Values estimated by a neural network for possibly hypothetical materials

| Compound | Space group | Functional | Birefringence Δn at 589 nm |
|---|---|---|---|
| Sn4OBr6 | P212121 | ML-r²SCAN shifted to the HSE06 gap | 0.05 |
| triclinic Cr2 P4 S14 Sr1 | P-1, triclinic | ML-r²SCAN+U shifted to the HSE06 gap | 0.17 |
| IrPTe | Pca21 | ML-r²SCAN shifted to the HSE06 gap | 0.15 |
| monoclinic Ge2 Li2 Na4 O7 | P2_1, monoclinic | ML-r²SCAN shifted to the HSE06 gap | 0.012 |
| CaUV4Bi3O18 | P-1 | ML-r²SCAN shifted to the HSE06 gap | 0.09 |
| monoclinic Br2 I4 Li2 Pt1 | C2/m, monoclinic | ML-r²SCAN+rVV10 shifted to the HSE06 gap | 0.8 |
| LTT Nd2NiO4 | - | ML-r²SCAN+U shifted to the HSE06 gap | 0.06 |
| monoclinic As2 O8 Sr1 V1 | C2/m, monoclinic | ML-r²SCAN+U shifted to the HSE06 gap | 0.10 |
| hexagonal antiperovskite Ba3BiN | - | ML-r²SCAN+rVV10 shifted to the HSE06 gap | 0.21 |
| BiTe6P3 | P422 | ML-r²SCAN+rVV10 shifted to the HSE06 gap | 1.0 |
| tetragonal F6 Hg1 Li1 Tl1 | P4_2nm, tetragonal | ML-r²SCAN shifted to the HSE06 gap | 0.04 |
| monoclinic Ba1 Co3 F12 Rb2 | C2/m, monoclinic | ML-r²SCAN+U shifted to the HSE06 gap | 0.10 |
| NiN2O2F4 | C2/m | ML-r²SCAN+rVV10 shifted to the HSE06 gap | 0.6 |
| orthorhombic ordered ThTl2Te1.5Se1.5 | Fmm2, orthorhombic | ML-r²SCAN+rVV10 shifted to the HSE06 gap | 0.16 |
| triclinic F6 Zn1 | P-1, triclinic | ML-r²SCAN+rVV10 shifted to the HSE06 gap | 0.9 |
| monoclinic La1 O6 Sr2 Ta1 | P2_1/c, monoclinic | ML-r²SCAN shifted to the HSE06 gap | 0.020 |
| triclinic F5 K1 Sn1 | P1, triclinic | ML-r²SCAN shifted to the HSE06 gap | 0.016 |
| triclinic K2Ge2S5·H2O | P1, triclinic | ML-r²SCAN shifted to the HSE06 gap | 0.14 |
| hexagonal As1 Cs2 Na1 | P6_3/mmc, hexagonal | ML-r²SCAN+rVV10 shifted to the HSE06 gap | 0.3 |
| TlAuI6 | P-1 | ML-r²SCAN+rVV10 shifted to the HSE06 gap | 1.3 |
| Ti8H21C6N5O9 | P-1 | ML-r²SCAN+rVV10 shifted to the HSE06 gap | 0.3 |
| monoclinic Be2 Cd5 O7 | Cc, monoclinic | ML-r²SCAN shifted to the HSE06 gap | 0.11 |
| Li2PdBr3F | Amm2 | ML-r²SCAN+rVV10 shifted to the HSE06 gap | 0.6 |
| Be2CeSbO6 | I4/m | ML-r²SCAN+U shifted to the HSE06 gap | 0.022 |